NaPbSmSn(Pt2S6)2 in P1 / ML-r²SCAN / shear modulus 24.0 GPa
Ti2MoGa in Fm-3m / ML-r²SCAN / shear modulus 60 GPa
ReC (rhenium monocarbide) in P63mc / ML-r²SCAN / shear modulus 249 GPa
Ba5Cu20Si6P4 in Cmmm / ML-r²SCAN / shear modulus 39.6 GPa
CoGaGe2 in Cmcm / ML-r²SCAN / shear modulus 55 GPa
NbZn16Co3W7O36 in I-4m2 / ML-r²SCAN+U / shear modulus 57 GPa
Ba3Th3Zr2Cr3CuN15 in P4/nmm / ML-r²SCAN / shear modulus 75 GPa
Cs2RaI4 in I-42d / ML-r²SCAN / shear modulus 6.1 GPa
Tc2MnSi in Fm-3m / ML-r²SCAN / shear modulus 124 GPa
BaAgInTe2 in R3m / ML-r²SCAN / shear modulus 11.9 GPa
MgScZrN3 in P3m1 / ML-PBEsol / shear modulus 129 GPa
K2Na6ThTe6 in R-3 / ML-r²SCAN+rVV10 / shear modulus 11.8 GPa